Neural-network predictions for real and hypothetical materials

crystal & space group & method & K0 [GPa] \\
\hline
orthorhombic In15Au17Zr16 & Fmm2 & ML-r2SCAN & 118 \\
orthorhombic InVAs2O8 & Cmce & ML-r²SCAN+U & 117 \\
hexagonal Zn3Pd2Ba & P6/mmm & ML-r2SCAN & 78 \\
cubic Bi2Au9Ba & P4332 & ML-r2SCAN & 95 \\
tetragonal Bi4AuGd2 & P-4m2 & ML-r²SCAN+rVV10 & 65 \\
RbCu5S3 & Pmma & ML-r²SCAN+rVV10 & 47.4 \\
Y3IrIn3 & C2/m & ML-r2SCAN & 75 \\
trigonal VNbScLaO8 & P-3m1 & ML-r2SCAN & 130 \\
tetragonal AlNi14V & P4/mmm & ML-r2SCAN & 215 \\
tetragonal Sn3YLa4 & I4/mcm & ML-r2SCAN & 51.8 \\
triclinic Mg8O9 & P1 & ML-r²SCAN+U & 150 \\
orthorhombic Al3Te5 & Pnnm & ML-r2SCAN & 20.2 \\